Predictions of a model fitted to DFT for possibly hypothetical materials (not simulated directly).

[ML-r²SCAN] Zn4Al3 in P-1: interband ε2 (2 eV) = 24.0